{"formula": "rhombohedral La10Y5Bi3Br2N4O42", "sg": "#166", "xc": "ML-HSE06 hybrid DFT", "predicted band gap E_g [eV]": 3.23}
{"formula": "orthorhombic CeNp2FeF12", "sg": "#64", "xc": "ML-HSE06 hybrid DFT", "predicted band gap E_g [eV]": 2.68}
{"formula": "monoclinic Y7Bi3Se10Br10", "sg": "#6", "xc": "ML-DD-RSH-CAM with spin-orbit coupling", "predicted band gap E_g [eV]": 2.54}
{"formula": "orthorhombic Mn4Tl2InF11", "sg": "#40", "xc": "ML-HSE06 hybrid DFT", "predicted band gap E_g [eV]": 4.13}
{"formula": "tetragonal Dy2PbTe", "sg": "#141", "xc": "ML-HSE06 hybrid DFT", "remark": "4f levels left out", "predicted band gap E_g [eV]": 0.00}
{"formula": "La3NiRh2RuSn2", "sg": "Amm2", "xc": "ML-HSE06 hybrid DFT", "predicted band gap E_g [eV]": 0.00}
{"formula": "triclinic K6BaCdCuAs3Se4", "sg": "#2", "xc": "ML-HSE06 hybrid DFT", "predicted band gap E_g [eV]": 1.78}
{"formula": "Li2SrCdAs2", "sg": "P-3m1", "xc": "ML-G0W0 with spin-orbit coupling", "predicted band gap E_g [eV]": 1.40}
{"formula": "Rb3La2V3O12", "sg": "C2/c", "xc": "ML-HSE06 hybrid DFT", "predicted band gap E_g [eV]": 5.11}
{"formula": "FeAs4H12C14N4", "sg": "Pmn21", "xc": "ML-HSE06 hybrid DFT", "predicted band gap E_g [eV]": 2.60}
{"formula": "rhombohedral Rb4CeNp3S8", "sg": "#166", "xc": "ML-HSE06 hybrid DFT", "predicted band gap E_g [eV]": 1.56}
{"formula": "Ra4Fe4Cu5Ge2O18", "sg": "P21", "xc": "ML-HSE06 hybrid DFT", "predicted band gap E_g [eV]": 2.05}
{"formula": "tetragonal Ca4Fe2CoSn6Bi2", "sg": "#121", "xc": "ML-HSE06 hybrid DFT", "predicted band gap E_g [eV]": 0.00}
{"formula": "Be7O6S", "sg": "P63", "xc": "ML-HSE06 hybrid DFT", "predicted band gap E_g [eV]": 7.15}
{"formula": "orthorhombic ordered Ba0.5Sr0.5InF5", "sg": "#19", "xc": "an ML model of an optimally tuned hybrid with spin-orbit coupling", "predicted band gap E_g [eV]": 9.68}
{"formula": "Ca7Hg2N6", "sg": "C2/m", "xc": "ML-HSE06 hybrid DFT", "predicted band gap E_g [eV]": 1.27}
{"formula": "monoclinic RbCaAsSe4", "sg": "#11", "xc": "ML-HSE06 hybrid DFT", "predicted band gap E_g [eV]": 1.94}
{"formula": "tetragonal NiPd3", "sg": "#139", "xc": "ML-HSE06 hybrid DFT", "predicted band gap E_g [eV]": 0.00}
{"formula": "AgMg2InS4", "sg": "Pmn21", "xc": "ML-GW (G0W0 from r2SCAN)", "predicted band gap E_g [eV]": 3.38}
{"formula": "triclinic Cs3Mo4O4(VO4)3", "sg": "#1", "xc": "ML-HSE06 hybrid DFT", "predicted band gap E_g [eV]": 1.71}
{"formula": "orthorhombic LiH2SeI", "sg": "#51", "xc": "ML-HSE06 hybrid DFT", "predicted band gap E_g [eV]": 4.41}
{"formula": "orthorhombic Cd3BeS4", "sg": "#31", "xc": "ML-G0W0 with spin-orbit coupling", "predicted band gap E_g [eV]": 3.10}
{"formula": "tetragonal YSn2Se3Br", "sg": "#129", "xc": "ML-HSE06 hybrid DFT", "predicted band gap E_g [eV]": 0.54}
{"formula": "triclinic Cs4PuTl3CuH6Se9", "sg": "#2", "xc": "ML-HSE06 hybrid DFT", "predicted band gap E_g [eV]": 1.26}
{"formula": "Mn2IrSe4", "sg": "Imma", "xc": "ML-HSE06 hybrid DFT", "predicted band gap E_g [eV]": 0.06}
{"formula": "orthorhombic Cs5SbO5", "sg": "#33", "xc": "ML-HSE06 hybrid DFT", "predicted band gap E_g [eV]": 3.03}
{"formula": "orthorhombic NiPtSbS3", "sg": "#19", "xc": "ML-DD-r2SCANH with spin-orbit coupling", "predicted band gap E_g [eV]": 0.79}
{"formula": "orthorhombic Na2Cu(OH)4", "sg": "#33", "xc": "ML-HSE06 hybrid DFT", "predicted band gap E_g [eV]": 4.16}
{"formula": "tetragonal Ca5Ni4V6O24", "sg": "#98", "xc": "ML-HSE06 hybrid DFT", "predicted band gap E_g [eV]": 4.19}
{"formula": "orthorhombic P2O5", "sg": "#55", "xc": "ML-HSE06 hybrid DFT", "predicted band gap E_g [eV]": 7.06}
{"formula": "monoclinic La7Cu16TaO32", "sg": "#3", "xc": "ML-HSE06 hybrid DFT", "predicted band gap E_g [eV]": 0.93}
{"formula": "LiC2O2", "sg": "C2/m", "xc": "an ML model of an optimally tuned hybrid with spin-orbit coupling", "predicted band gap E_g [eV]": 5.15}